Q: What does ML-DFT (r2SCAN) give for monoclinic CaPr2Cu2Si in P2_1/m, no. 11?
A: The average linear thermal expansivity at T = 300 K is 13.4 ×10⁻⁶ K⁻¹.

Q: What does ML-r2SCAN+rVV10 with HSE06 band edges give for Pm-3m MgAu(100) on Fm-3m K2SiF6(111) (remark: this method failed a lab check)?
A: The barrier height Φ_Bn is 3.12 eV.

Task: estimate the ML-DFT (r2SCAN) result for monoclinic Cs2ZrO3 in C2/c, no. 15.
Answer: formation energy -2.65 eV/atom

Task: estimate the ML-r2SCAN+rVV10 with HSE06 band edges result for the monolayer GaTe/Sb(01-12) interface (remark: this method failed a lab check).
Answer: barrier height Φ_Bn 0.65 eV